Estimates for ideal, clean interfaces

ML-estimated r2SCAN+rVV10 predicts that R-3m AgInO2(01-12) on P4/nmm BaHBr(001) has a work of separation of 0.51 J/m2. ML-estimated r2SCAN+rVV10 gives Fm-3m HoS(100) on Pna21 BiInO3(100) (remark: this method failed a lab check: work of separation) a work of separation of 2.02 J/m2.